Rough figures, taken from calculations and perturbed at random.

At the approximate HSE06 level, the (2+/+) defect level below the bottom of the conduction band for the point defect As_N in wurtzite AlN (remark: As_N can rearrange into a lower defect) is about 4.59 eV.
If approximate HSE06 is used for He interstitial migration in monoclinic ZrO2 (q=0), the resulting E_mig within the (1 0 0) plane is 1.87 eV.
In this work, the (3+/2+) defect level above the top of the valence band for a nearest-neighbor Zn_Sn–N_O pair in cassiterite (SnO2) at the approximate r2SCAN level is 1.01 eV.
Approximate HSE06 migration barrier Em in the [0 0 1] direction for Li migration by the interstitial mechanism in ZrSiO4 (I41/amd, zircon-type, charge +1): 0.3 eV.
We report the approximate r2SCAN+rVV10 work of separation W_sep for the cubic CoSi (110)/C15 HfMo2 (110) interface as about 4.44 J/m2.
